The numbers that follow are not calculations or measurements: all are machine-learned estimates of what the specified method would give. Some random noise has been added.

As for interstitial Mo next to interstitial S in wurtzite ZnO (P63mc), the binding energy of the complex (positive if bound) for neutral pair from neutral constituents with surrogate HSE06 comes out at 4.36 eV.
This section concerns Br on As's site next to interstitial Au in zinc-blende AlAs (F-43m), whose complex binding energy (positive means attraction) for neutral defects in surrogate HSE06 is 1.6 eV.
The short answer is that the surrogate HSE06 pair binding energy (neutral pair from neutral constituents, positive means attraction) for Li_Be-Sᵢ in bromellite (BeO) is 2.8 eV.
Turning to a vacancy of O next to interstitial Cl in Cu2O (Pn-3m), the surrogate HSE06 binding energy (positive if they attract) (between neutral defects) amounts to about 1.9 eV.
With exchange and correlation described by surrogate HSE06, the binding energy (neutral pair relative to its separate neutral parts, positive if bound) for one Cl atom in place of a host S atom and the S vacancy on neighbouring sites in monolayer MoS2 is about 1.1 eV.
Within the surrogate HSE06 approximation, the E_b (neutral pair from neutral constituents, > 0 is attractive) for Se on N's site next to interstitial Cu in BN (F-43m) takes the value 0.3 eV.
